These calculated values have been blurred a little, so none is exact.

With approximate hybrid DFT (HSE06), the binding energy Eb ((Sn_Ge-V_Ge)′ from Sn_Ge× + V_Ge′, positive if bound) for the Sn_Ge–V_Ge center in zinc-blende GeSi (ordered alloy phase) (remark: Sn_Ge–v_Ge(-1) can rearrange into a lower defect; Sn_Ge(0) can rearrange into a lower defect; v_Ge(-1) can rearrange into a lower defect) is 0.5 eV.
The approximate hybrid DFT (HSE06) prediction for the binding energy Eb ((C_Al-H_i)′′ from C_Al′ + H_i′, positive if bound) of the C_Al–H_i center in alpha-alumina (R-3c, #167) (remark: C_Al–H_i(-2) has rearranged away from the named sites) is about 3.47 eV.
What does approximate hybrid DFT (HSE06) give for the binding energy Eb (Fermi level at the host's own trapped hole's level, positive if bound) of the Si_Hf–Si_Hf center in HZO (HfZrO4) (Pc, #7, ordered alloy phase) (remark: the host may rearrange around Si_Hf–Si_Hf(+2))? about 0.9 eV.
For La on Hf's site next to Ta on Hf's site in HfO2 (Pca21), the binding energy Eb ((La_Hf-Ta_Hf)′ from La_Hf′ + Ta_Hf×, positive if bound) expected from approximate hybrid DFT (HSE06) is 0.4 eV.
The approximate PBE0 value of the binding energy Eb ((N_O-Ti_Hf)• from N_O• + Ti_Hf×, positive if bound) for the N_O–Ti_Hf center in HZO (HfZrO4) (Pc, #7, ordered alloy phase) is about 0.80 eV.
In approximate PBE0, the binding energy Eb ((Sc_Al-Si_Al)• from Sc_Al× + Si_Al•, positive if bound) associated with Sc on Al's site next to Si on Al's site in wurtzite AlN (P63mc) is about 0.10 eV.
Note that the approximate hybrid DFT (HSE06) binding energy Eb ((As_Si-B_Si)× from As_Si• + B_Si′, positive if bound) for the As_Si–B_Si center in silicon (Si) is about 0.5 eV.
This section concerns Ge on Al's site next to a vacancy of N in wurtzite AlN (P63mc), whose binding energy Eb ((Ge_Al-V_N)••• from Ge_Al• + V_N••, positive if bound) in approximate hybrid DFT (HSE06) is about -0.8 eV.
The approximate DFT (r2SCAN) functional places the binding energy Eb ((Si_In-Ti_In)•• from Si_In• + Ti_In•, positive if bound) for the Si_In–Ti_In center in bixbyite indium oxide (Ia-3, #206) at 0.0 eV.
[approximate PBE0] The binding energy Eb ((Mg_Si-K_i)′ from Mg_Si′′ + K_i•, positive if bound) for Mg on Si's site next to interstitial K in alpha-quartz SiO2 (P3221) is about 2.61 eV.
Note that the approximate hybrid DFT (HSE06) binding energy Eb ((Ti_Hf-Li_i)′ from Ti_Hf′′ + Li_i•, positive if bound) for the Ti_Hf–Li_i center in m-hafnium oxide is 1.18 eV.
We consider the F_O–V_Si center in zirconium silicate (ZrSiO4) (I4_1/amd, #141) (remark: F_O–v_Si can rearrange into a lower defect; v_Si can rearrange into a lower defect), for which the approximate hybrid DFT (HSE06) binding energy Eb ((F_O-V_Si)′′′ from F_O• + V_Si′′′′, positive if bound) is 3.15 eV.
For the Si_N–Ti_Si center in beta-silicon nitride, the binding energy Eb ((Si_N-Ti_Si)× from Si_N• + Ti_Si′, positive if bound) expected from approximate hybrid DFT (HSE06) is 1.06 eV.
Approximate PBE0 puts the binding energy Eb ((Cl_O-Hf_Al)•• from Cl_O• + Hf_Al•, positive if bound) for the Cl_O–Hf_Al center in α-alumina at -0.55 eV.
Approximate DFT (r2SCAN) predicts the binding energy Eb ((C_N-O_N)× from C_N′ + O_N•, positive if bound) for the C_N–O_N center in aluminum nitride (AlN) to be 0.38 eV.
